Estimates, from a fitted model

For each compound: ML-estimated rigidity [GPa]; ML-estimated thermal conductivity [W/(m K)]; ML-estimated melting point [K]; ML-estimated average atomic volume [Å³]; ML-estimated characteristic Debye temperature [K]
MnOs, 160 42.8 2260 13.18 413
BeAl2S4 (#62), 50 4.86 1439 16.83 525
Fe0.1Mn0.9, 71 7.7 1431 12.52 424
ordered CdSnSb1.5P0.5 (#5), 20 1.88 779 31.2 203
P0.5025Ir0.1675Se2, 10 1.98 691 26.8 164
Ta1.25Ti1.75Al0.77C2, 140 22.9 2638 12.63 568
Mn2.43Fe0.47Sr0.12Al1.98Si2.95Ge0.05O12, 100 4.12 1688 9.88 719
ZrMoGe, 100 17.1 2369 17.28 415